Machine-learning estimates, not calculations

Within surrogate DFT (r2SCAN), lanthanum interstitial migration in tetragonal OSn (triply positive) is found to have a migration barrier of 1.12 eV.